{"compound": "monolayer PdSe2 on PdBi2", "method": "ML-r2SCAN+rVV10 with HSE06 band edges", "remark": "this method failed a lab check", "n-type SBH [eV]": 0.62}